Neural-network predictions

YCoF$_6$ [#225] by ML-r2SCAN+U → hole density-of-states effective mass 28.4 mₑ
Rb$_2$Ca$_3$V$_2$InCl$_{14}$ [#2] by ML-r2SCAN+U+rVV10 → hole density-of-states effective mass 8.3 mₑ